triclinic Al2Sn3B2O12 (P1, #1), absolute temperature 300 K
functional: ML-r²SCAN
isotopically pure lattice thermal conductivity: 12.6 W/(m K)

hexagonal Mg3Mo3SF28 (P63, #173)
functional: ML-HSE
estimated band gap: 4.22 eV

monoclinic Sr3ScInSb4 (Cc, #9)
functional: ML-r2SCANh
static dielectric constant: 16.6

Be2SnSiN4 (I-42m), at 300 K
functional: ML-r²SCAN
isotopically pure lattice thermal conductivity: 47 W/(m K)

Pb0.5Ca0.5HfO3/PbTi0.75Sn0.25O3 heterojunction, pseudomorphic on NaTa0.25Sb0.75O3(001)
functional: an ML model of a dielectric-dependent hybrid+SOC
remark: this method failed a lab check
electron barrier from the first layer into the second: -1.92 eV

SrAs2O6 (C2/c)
functional: ML-r²SCAN
mean lattice thermal conductivity with one isotope of each element at 300 K by the Boltzmann equation in r2SCAN: 2.79 W/(m K)

monoclinic Ni2Ce3O8 (C2/m, #12)
functional: ML-r2SCAN+U, with HSE06's ε∞
static dielectric constant: 19.9

(110) monoclinic Hf2MnSi2 surface (C2/m, #12)
functional: ML-r2SCAN+rVV10
work function: 3.88 eV

niobium dihydride on an InGaP2(110) substrate
functional: ML-r2SCAN with HSE06 band edges
remark: this method failed a lab check
electron barrier: 0.73 eV

SnC (R3m), Sb on Sn's site
functional: an ML model of the study of a defect (r2SCAN, against HSE06's band edges)
remark: further charges may be stable
defect's formation energy in mid-gap, under the growth that favours it: 0.18 eV

triclinic RbSb2Se4 (P-1, #2), temperature: 300
functional: ML-r²SCAN
mean lattice thermal conductivity with one isotope of each element at 300 K by the Boltzmann equation in r2SCAN: 0.53 W/(m K)

YNiRh (Imma)
functional: ML-r²SCAN
shear modulus: 54 GPa

trigonal SrMg2V2O8 (P-3, #147)
functional: ML-r²SCAN
static dielectric constant: 7.7

(10-12) hexagonal Sn3IrS4O4 surface (P-6m2, #187)
functional: ML-r²SCAN
surface energy: 0.61 J/m²

β-In0.25Al0.75GaO3/β-Ga0.5Al1.5O3 heterojunction, pseudomorphic on β-Ga2O3(010)
functional: an ML model of a dielectric-dependent hybrid+SOC
remark: this method failed a lab check
electron barrier from the first layer into the second: 0.95 eV

amorphous Hf60Fe38P2 oxide
functional: ML-r2SCAN+rVV10
remark: a learned potential made the glass
Young's modulus: 126 GPa

triclinic HfI5 (P-1, #2)
functional: ML-r2SCAN+rVV10
hole mass: 2.06 m_e

Lu3CdC2 (P63/mmc), neutral C vacancy, C-rich
functional: ML-r²SCAN
formation energy: 1.03 eV

glassy Ge0.74Zr0.16P0.1O2.05
functional: ML-r2SCAN with HSE06's shift
remark: a learned potential made the glass; this method failed a lab check
estimated Tauc gap: 5.19 eV

(010) monoclinic CuGaTeS surface (Cc, #9), from the bulk band edges
functional: ML-r²SCAN
ionization potential: 5.00 eV

amorphous Ni38Hf33Ti29 oxide
functional: ML-r²SCAN
remark: a learned potential made the glass
static dielectric constant: 19.9

ruthenium(0001) coating on beryllium aluminate (100) (olivine type)
functional: ML-r2SCAN+rVV10
remark: this method failed a lab check
work of separation: 1.72 J/m²

P-3m1 titanium diselenide (0001) on top of Fm-3m cesium tellurium chloride (111)
functional: ML-r2SCAN+rVV10 with HSE06 band edges
remark: this method failed a lab check
electron barrier: 2.08 eV

hexagonal Zr (zirconium) (P63/mmc, #194), dilute limit of Sn doping
functional: ML-r²SCAN
heat of solution from its element: -1.29 eV